# Approximate values from a learned model

[ML-r2SCAN+rVV10] ordered Hg0.5Cd0.5S2 (space group P21/c, monoclinic): electron effective mass along the c axis = 0.40 mₑ
[ML-DFT-r2SCAN] Br1 O3 Ra2 Y1 (space group P4/nmm, tetragonal): electron effective mass along the c axis = 0.81 mₑ
[ML-r2SCAN+rVV10] Cs6Ba2SrSn6Se12 (space group P-1): electron effective mass along the c axis = 0.86 mₑ
[ML-DFT-r2SCAN] La3 O7 Sb1 (space group Cmcm, orthorhombic): electron effective mass along the c axis = 0.57 mₑ
[ML-DFT-r2SCAN] vanadium lutetium palladium oxide VLu4PdO8 (space group Cmmm, orthorhombic): electron effective mass along the c axis = 4.5 mₑ
[ML-r2SCAN+U] sodium gallium molybdenum fluoride Na2GaMoF8 (space group Cmmm, orthorhombic): electron effective mass along the c axis = 0.58 mₑ
[ML-DFT-r2SCAN] F1 Na1 O6 Sr6 (space group P1, triclinic): electron effective mass along the c axis = 0.43 mₑ
[ML-DFT-r2SCAN] Ca1 F7 O4 Pd1 Rb3 (space group Imma, orthorhombic): electron effective mass along the c axis = 8.9 mₑ
[ML-DFT-r2SCAN] aluminum iron hydride AlFeH5 (space group Cmcm, orthorhombic): electron effective mass along the c axis = 0.77 mₑ
[ML-r2SCAN+rVV10] As4 Cl1 Fr1 O6 (space group P6/mmm, hexagonal): electron effective mass along the c axis = 1.54 mₑ
[ML-DFT-r2SCAN] B2 K1 O6 Ta1 (space group Pmn21, orthorhombic): electron effective mass along the c axis = 0.93 mₑ
[ML-DFT-r2SCAN] barium hafnium tantalum oxide Ba3Hf4Ta4O21 (space group P63/mmc, hexagonal): electron effective mass along the c axis = 3.9 mₑ
[ML-DFT-r2SCAN] Ge1 Ir1 Mg2 O6 (space group R3, rhombohedral): electron effective mass along the c axis = 6.7 mₑ
[ML-DFT-r2SCAN] LaBiCu2O2Se2 (space group P4mm): electron effective mass along the c axis = 0.52 mₑ
[ML-r2SCAN+rVV10] S3 Se5 Te10 Y12 (space group C2/m, monoclinic): electron effective mass along the c axis = 0.68 mₑ
[ML-DFT-r2SCAN] SrO2 (space group Cmcm): electron effective mass along the c axis = 0.86 mₑ
[ML-r2SCAN+rVV10] mercury aluminum telluride HgAl2Te4 (space group R-3m, rhombohedral): electron effective mass along the c axis = 0.68 mₑ
[ML-r2SCAN+rVV10] rubidium silver nickel selenide RbAgNiSe2 (space group Cmme, orthorhombic): electron effective mass along the c axis = 1.53 mₑ
[ML-DFT-r2SCAN] B1 Ba3 N3 (space group P-62m, hexagonal): electron effective mass along the c axis = 0.45 mₑ
[ML-r2SCAN+rVV10] F4 La3 O5 P1 (space group Cm, monoclinic): electron effective mass along the c axis = 8.5 mₑ
[ML-DFT-r2SCAN] sodium silver yttrium fluoride NaAg2Y3F12 (space group P3, trigonal): electron effective mass along the c axis = 0.67 mₑ
[ML-r2SCAN+U] Ba2AlWO6 (space group I4/mmm): electron effective mass along the c axis = 1.31 mₑ
[ML-r2SCAN+rVV10] Fe2 S5 Sb1 Sc1 (space group C2/m, monoclinic): electron effective mass along the c axis = 2.39 mₑ
[ML-r2SCAN+rVV10] ZnNH (zinc imide) (space group P4/nmm, tetragonal): electron effective mass along the c axis = 0.35 mₑ
[ML-DFT-r2SCAN] Ag1 Mg7 O31 Te8 (space group Cmce, orthorhombic): electron effective mass along the c axis = 1.79 mₑ
[ML-DFT-r2SCAN] Al2 Be3 S5 Se1 (space group P21, monoclinic): electron effective mass along the c axis = 0.58 mₑ
[ML-DFT-r2SCAN] Cs1 F14 Mo1 O4 Rb3 Te2 (space group P-1, triclinic): electron effective mass along the c axis = 16.2 mₑ
[ML-r2SCAN+rVV10] ordered MgTe0.75S0.25 (space group Pmn21, orthorhombic): electron effective mass along the c axis = 0.231 mₑ
[ML-r2SCAN+rVV10] Rb2ZnBr4 (rubidium tetrabromozincate) (space group P21/c, monoclinic): electron effective mass along the c axis = 0.40 mₑ
[ML-r2SCAN+U] Ge2 Mn1 O12 Ru1 V2 (space group P1, triclinic): electron effective mass along the c axis = 6.5 mₑ
[ML-r2SCAN+rVV10] CsTl3H6I12 (space group P21): electron effective mass along the c axis = 1.02 mₑ
[ML-DFT-r2SCAN] H3 La1 O6 Si3 (space group R3m, rhombohedral): electron effective mass along the c axis = 4.5 mₑ